Surrogate-model predictions

estimated r2SCAN+rVV10 run on Fd-3m SrPd2(110) on Fd-3m Si(110) (remark: this method failed a lab check: work of separation) finished: work of separation = 3 J m⁻²